Estimates, from a fitted model

ML-estimated band gap [eV]:
YbTi3Cu3AsO13: 2.23
TlGaSnSe4: 1.72
LiCaFeO3 (P-6, hexagonal): 2.17
Ba3Na5P3H2O14: 6.20
BiS0.65IO0.35: 1.33
MgGa6Te10: 1.33
PbS0.94Se0.06: 0.45
CuIn0.34Al0.66Te2 (I-42d, tetragonal): 1.60
In2Fe2GeS6: 1.24
Lu0.75Dy2.25GaS6: 2.58
CuIn0.64Al0.36S2: 1.99
LaO0.57F0.43BiSSe: 0.73
Rb2TmTeI9: 1.74
Pb3Cl4Br4: 3.19
CuIn0.6Al0.4S2: 2.09
BiTe2H12C6Cl3: 2.17